Calculated results with some random noise added

Q: What does approximate HSE06 give for the Sn_C substitutional defect and one C atom in an interstitial position side by side in diamond (remark: Sn_C–C_i(+2) may not be converged; Sn_C–C_i(+1) may not be converged; at or just beyond a band edge in HSE06)?
A: The (+2/+1) level measured from the valence band maximum is -0.39 eV.

Task: estimate the approximate HSE06 result for one F atom in an interstitial position as a nearest neighbour of Ti at a site normally held by Hf in monoclinic HfO2 [P21/c] (remark: Ti_Hf–F_i can rearrange into a lower defect; F_i can rearrange into a lower defect).
Answer: fixed-charge binding energy (q = -1) 0.2 eV

Q: What does approximate HSE06 give for a Mg_Zn substitution paired with Na at a Zn site in wurtzite ZnO [P63mc] (remark: a level of Mg_Zn–Na_Zn(0) may be missing)?
A: The 0/-1 thermodynamic level below the CBM is 2.29 eV.

Task: estimate the approximate HSE06 result for Mg substituting for Al adjacent to H at an interstitial site in wurtzite AlN.
Answer: reaction energy gain for Mg_Al(0) + H_i(+1) → Mg_Al–H_i(+1) 0.33 eV

Q: What does approximate r2SCAN give for mobile interstitial B, q = +3 in GeO2 (α-quartz) (remark: r2SCAN's barrier changed by +0.32 eV from the smaller supercell to the larger, so it may not be converged in the cell's size)?
A: The activation energy for migration (along [0 0 1]) is 0.68 eV.

Task: estimate the approximate HSE06 result for the H_i defect and C on the O sublattice on neighbouring sites in HfZrO4 [Pc] (an ordered alloy).
Answer: stabilization energy of the pair in C_O(0) + H_i(+1) → C_O–H_i(+1) 1.54 eV

Q: What does approximate HSE06 give for the Si_C-C_i pair in 4H-SiC [P63mc] (remark: Si_C–C_i(+2) has rearranged away from the named sites)?
A: The +2/0 ionization level above the VBM is 2.01 eV.

Q: What does approximate HSE06 give for Mg on In's site next to O on P's site in zinc-blende InP?
A: The binding energy for Mg_In(-1) + O_P(+1) → Mg_In–O_P(0) is 0.62 eV.

Q: What does approximate HSE06 give for B at a site normally held by Si paired with the Bi_Si substitutional defect at nearest-neighbour distance in silicon?
A: The neutral binding energy is 1.53 eV.

Q: What does approximate r2SCAN give for vacancy-assisted In on Ca sites (with V_Ca) with charge -1 in CaF2 (fluorite-type)?
A: The energy barrier for diffusion (excluding formation) (in all three dimensions) is 2.58 eV.

Q: What does approximate HSE06 give for the La-on-Al substitution as a nearest neighbour of C on the Al sublattice in α-Al2O3 (remark: C_Al–La_Al(-4) has rearranged away from the named sites; the host may rearrange around C_Al–La_Al(-4); C_Al–La_Al(-4) may not be converged; C_Al–La_Al(-5) can rearrange into a lower defect; C_Al–La_Al(-5) has rearranged away from the named sites; the host may rearrange around C_Al–La_Al(-5); C_Al–La_Al(-5) may not be converged)?
A: The transition level above valence band (-4/-5) is 6.35 eV.

Task: estimate the approximate HSE06 result for substitutional F on the O site and Al occupying one Si site side by side in HfSiO4 [I41/amd].
Answer: neutral complex dissociation energy 6.53 eV